{"compound": "BaIr13", "space_group": "Fm-3c", "method": "ML-r²SCAN", "plasma frequency [eV]": 4.20}
{"compound": "Sc6CrTe2", "space_group": "R3c", "method": "ML-r²SCAN", "bulk modulus [GPa]": 64}
{"compound": "Sr2SnO4 (strontium orthostannate)", "space_group": "P-62m", "system": "Sn monovacancy (V_Sn), growth conditions giving the lowest defect formation energy", "method": "ML-r2SCAN with HSE06 band edges", "remark": "further charges may be stable", "formation energy with Fermi level in mid gap [eV]": 4.13}
{"compound": "LaCu3Se3", "space_group": "P-31m", "method": "ML-r²SCAN", "shear modulus [GPa]": 24.9}
{"compound": "Li3LaO3", "space_group": "P213", "method": "ML-r²SCAN", "remark": "without LO-TO splitting", "highest zone-center phonon frequency [cm⁻¹]": 629}
{"compound": "ZrSi3 on amorphous HfO2 with 7 O/nm² between them", "method": "ML-r²SCAN", "remark": "a learned potential made the glass; this method failed a lab check", "effective work function [eV]": 3.81}
{"compound": "ZrO2–AgBa interface, with 7 interfacial O atoms per nm²", "method": "ML-r²SCAN", "remark": "a learned potential made the glass", "unrelaxed work of separation [J/m²]": 2.94}
{"compound": "ScRh3Ge2", "space_group": "P2/m", "method": "ML-r²SCAN", "resistivity at 300 K [μΩ cm]": 25.6}
{"compound": "MnFe3O7", "space_group": "Cm", "method": "ML-r2SCAN+U", "hole mass [m_e]": 3.7}
{"compound": "Nb3TeI7 homobilayer", "method": "ML-r2SCAN+rVV10", "remark": "this method failed a lab check", "work of separation [J/m²]": 0.259}
{"compound": "H4C13N13", "space_group": "P31m", "system": "(0001) surface plane, from the bulk band edges", "method": "ML-HSE06", "ionization potential [eV]": 7.03}
{"compound": "BiIrBr6", "space_group": "C2", "method": "ML-r2SCAN+rVV10", "mean electron effective mass [electron masses]": 1.46}